crystal; space group; functional; r2SCAN+SOC band gap [eV]
NaRaF3; Pm-3m, cubic; ML-r2SCAN + SOC; 7.00
KLiSF6; P312; ML-r2SCAN + SOC; 5.00
BiSCl (bismuth sulfide chloride); Pnma, orthorhombic; ML-r2SCAN + SOC; 1.81
C16H8RbClIn3NO; P-1, triclinic; ML-r2SCAN + SOC; 1.86
K4Sb2O5; Cm; ML-r2SCAN + SOC; 3.34
Ge2IrSi21O48; C2; ML-r2SCAN + SOC; 1.15
NaCaLaS3; Pnma, orthorhombic; ML-r2SCAN + SOC; 2.47
K2Te4O9; P21/c; ML-r2SCAN + SOC; 3.44
BaTa2V2O11; R-3m, rhombohedral; ML-r2SCAN + SOC; 2.98
TiP2Se6; Fdd2, orthorhombic; ML-r2SCAN + SOC; 1.25
CoAg2PdI3Br3O18; Cm, monoclinic; ML-r2SCAN + SOC; 0.69
AlO3Cl; P212121; ML-r2SCAN + SOC; 4.51